Estimates for ideal, clean interfaces

Formula & Method & Remark & Work of separation W_sep [J/m^2] \\
\hline
trigonal MgBe₂N₂ (101̄1) deposited on tetragonal NdOBr (001) & ML-predicted r²SCAN+rVV10 & - & 0.3 \\
orthorhombic TiGe₂ (111) deposited on orthorhombic BaPd (010) & ML-predicted r²SCAN+rVV10 & - & 1.5 \\
orthorhombic GeF₂ (100) deposited on orthorhombic MgSiN₂ (010) & ML-predicted r²SCAN+rVV10 & - & 1.4 \\
hexagonal Mg (0001) deposited on orthorhombic Mo₂C (010) & ML-predicted r²SCAN+rVV10 & - & 2.9 \\
Pnma IrGe(001) on P63/mmc Ru(10-11) & ML-predicted r²SCAN+rVV10 & - & 3.9 \\
monoclinic BiSe₂ (101̄) deposited on rhombohedral NaYS₂ (101̄1) & ML-predicted r²SCAN+rVV10 & - & 0.9 \\
Pm-3m Sc3InN(100) on Fm-3m Co2FeGa(100) & ML-predicted r²SCAN+rVV10 & - & 3.6 \\
CuZn (110)–MgTiO₃ (0001) (ilmenite structure) interface & ML-predicted r²SCAN+rVV10 & this method failed a lab check: a work of adhesion's change between two substrates & 0.8 \\
Cu3Au-type NbIr₃ (110) deposited on cubic ZrIr₃ (111) & ML-predicted r²SCAN+rVV10 & - & 4.9 \\
body-centered cubic Nb (110) deposited on cubic SrN₂O₆ (110) & ML-predicted r²SCAN+rVV10 & this method failed a lab check: work of separation & 3 \\
hexagonal Ru₇B₃ (101̄0) deposited on hexagonal MgB₂ (101̄1) & ML-predicted r²SCAN+rVV10 & - & 3.9 \\
WC-type ZrTe (101̄0) deposited on tetragonal BiOI (001) & ML-predicted r²SCAN+rVV10 & this method failed a lab check: work of separation & 0.2 \\